Surrogate-model predictions

With ML-predicted HSE06, we obtain for substitutional Br on the O site immediately neighbouring one P atom in place of a host Hf atom in monoclinic HfO2 (space group P21/c) (remark: shallow levels aren't counted) a +2/0 ionization level above the VBM of 3.84 eV.